ML-r2SCAN+rVV10 gives Cr(110) on CaO(001) (rock salt structure) (remark: this method failed a lab check) a work of interfacial separation per unit area of 1.06 J/m^2.
ML-r2SCAN+rVV10 predicts that Ir(001) bonded to Hf-terminated aluminium diboride-structured HfB$_{2}$(0001) (remark: this method failed a lab check) has a work of interfacial separation per unit area of 6.57 J/m^2.
ML-r2SCAN+rVV10 predicts that CoAl(110) on HfSi(210) (FeB structure) (remark: this method failed a lab check) has a work of interfacial separation per unit area of 3.26 J/m^2.
ML-r2SCAN+rVV10 gives Al(001) bonded to CuAl2-structured Ta$_{2}$Si(101) (remark: this method failed a lab check) a work of interfacial separation per unit area of 3.38 J/m^2.
ML-r2SCAN+rVV10 gives Pd(111) bonded to rock salt-structured HfN(001) (remark: this method failed a lab check) a work of interfacial separation per unit area of 4.10 J/m^2.
ML-r2SCAN+rVV10 predicts that Sc(0001) on YB2(10−11) (aluminium diboride structure) (remark: this method failed a lab check) has a work of interfacial separation per unit area of 2.90 J/m^2.
ML-r2SCAN+rVV10 gives AgMg(110) bonded to TiO2-terminated cubic perovskite-structured SrTiO$_{3}$(001) (remark: this method failed a lab check) a work of interfacial separation per unit area of 1.35 J/m^2.
ML-r2SCAN+rVV10 predicts that Co(0001) bonded to C49-structured ZrSi$_{2}$(111) (remark: this method failed a lab check) has a work of interfacial separation per unit area of 3.45 J/m^2.
ML-r2SCAN+rVV10 predicts that Nb(110) bonded to cubic perovskite-structured KTaO$_{3}$(110) (remark: this method failed a lab check) has a work of interfacial separation per unit area of 1.88 J/m^2.
ML-r2SCAN+rVV10 gives TiN(001) bonded to ruthenium diboride-structured RuB$_{2}$(110) (remark: this method failed a lab check) a work of interfacial separation per unit area of 2.12 J/m^2.
ML-r2SCAN+rVV10 gives Ni(111) bonded to rutile-structured RuO$_{2}$(110) (remark: this method failed a lab check) a work of interfacial separation per unit area of 2.49 J/m^2.
ML-r2SCAN+rVV10 predicts that K(110) bonded to aluminium diboride-structured YB$_{2}$(10$\bar{1}$1) (remark: this method failed a lab check) has a work of interfacial separation per unit area of 0.73 J/m^2.